Values estimated by a neural network (not first-principles results):

ML-r2SCAN on a learned potential's paths run on Na2CuBr4O12 (P21/c), sodium vacancy (V_Na) diffusion, ion charge: 1, path: the easiest finished: migration energy = 0.70 eV
ML-HSE06 on a learned potential's paths run on MnSr2O4 (I41/acd), oxygen vacancy (V_O) diffusion, ion charge: -2, path: the easiest finished: migration energy = 0.91 eV
ML-r2SCAN on a learned potential's paths run on Sc2ZnIn (Fm-3m), Zn migration by the vacancy mechanism, path: the easiest finished: migration energy = 1.29 eV
ML-HSE06 on a learned potential's paths run on CdC2O2N2H6I2 (P-1), nitrogen vacancy (V_N) diffusion, ion charge: 2, path: the easiest finished: migration energy = 0.97 eV
ML-r2SCAN+rVV10 on a learned potential's paths run on Si3O4 (R-3), oxygen vacancy (V_O) diffusion, ion charge: -2, path: the easiest finished: migration energy = 1.40 eV
ML-HSE06 on a learned potential's paths run on YCuSrTe3 (Cmcm), copper vacancy (V_Cu) diffusion, ion charge: 1, path: the easiest finished: migration energy = 1.20 eV
ML-r2SCAN on a learned potential's paths run on W2Pt3CN (Pbcn), tungsten vacancy (V_W) diffusion, path: the easiest finished: migration energy = 3.07 eV
ML-HSE06 on a learned potential's paths run on YIn3O6 (R-3), oxygen vacancy (V_O) diffusion, ion charge: -2, path: the easiest finished: migration energy = 0.85 eV
ML-r2SCAN on a learned potential's paths run on InZn2TiGd (Amm2), zinc vacancy (V_Zn) diffusion, path: the easiest finished: migration energy = 0.68 eV
ML-r2SCAN on a learned potential's paths run on NaBePO4 (Pnn2), Be migration by the vacancy mechanism, charge: 2, path: the easiest finished: migration energy = 1.42 eV
ML-r2SCAN on a learned potential's paths run on SrVSi2Ge2 (I4/mmm), Si migration by the vacancy mechanism, path: the easiest finished: migration energy = 0.74 eV
ML-HSE06 on a learned potential's paths run on Fe2BaGeSe6 (P21212), Ge_i migration, ion charge: 1, path: the easiest finished: migration energy = 0.59 eV
ML-HSE06 on a learned potential's paths run on KAlSe2O8 (P-3), K_i migration, ion charge: 1, path: the easiest finished: migration energy = 0.71 eV
ML-r2SCAN+rVV10 on a learned potential's paths run on CrMnCs2S4 (Fddd), cesium vacancy (V_Cs) diffusion, ion charge: 1, path: the easiest finished: migration energy = 0.53 eV
ML-r2SCAN on a learned potential's paths run on ZrPt5In (P4/mmm), Pt migration by the interstitial mechanism, path: the easiest finished: migration energy = 0.97 eV
ML-r2SCAN on a learned potential's paths run on Y6Te2SeO6 (Pnma), Y migration by the interstitial mechanism, charge: 1, path: the easiest finished: migration energy = 1.61 eV
ML-HSE06 on a learned potential's paths run on ZrPdSr2O6 (P21/c), oxygen vacancy (V_O) diffusion, ion charge: -2, path: the easiest finished: migration energy = 0.99 eV
ML-r2SCAN on a learned potential's paths run on SnTaNi2 (P63/mmc), nickel vacancy (V_Ni) diffusion, path: the easiest finished: migration energy = 1.60 eV
ML-HSE06 on a learned potential's paths run on BaCo2GeO6 (P-1), Ge migration by the vacancy mechanism, charge: 1, path: the easiest finished: migration energy = 1.83 eV
ML-r2SCAN on a learned potential's paths run on NiSr2Ge (R3m), germanium vacancy (V_Ge) diffusion, path: the easiest finished: migration energy = 1.34 eV
ML-HSE06 on a learned potential's paths run on LaZnB5O10 (P21/c), B migration by the interstitial mechanism, charge: 2, path: the easiest finished: migration energy = 1.05 eV
ML-HSE06 on a learned potential's paths run on Ba5CaO6 (C2/m), Ba migration by the interstitial mechanism, charge: 2, path: the easiest finished: migration energy = 0.50 eV
ML-r2SCAN on a learned potential's paths run on wurtzite NiO, Ni_i migration, ion charge: 2, path: the easiest finished: migration energy = 0.58 eV
ML-r2SCAN on a learned potential's paths run on MoTa2C2 (R3m), carbon vacancy (V_C) diffusion, path: the easiest finished: migration energy = 3.46 eV